ML-HSE predicts that a (0001) slab of BaPd₃V₂O₈(OH)₂ (space group R3̄m, rhombohedral) (from the bulk band edges) has an ionization potential of 4.9 eV.